# Output of a DFT surrogate for real and hypothetical materials

Q: What does ML-r²SCAN+rVV10 give for the (1 0 0) Fe<sub>5</sub>NiSn<sub>3</sub> surface (Fmmm)?
A: The electron work function is 4.5 eV.

Q: What does ML-r²SCAN give for the (1 2 0) Ba<sub>2</sub>Ca<sub>3</sub>N<sub>5</sub> surface (Ibam)?
A: The electron work function is 2.2 eV.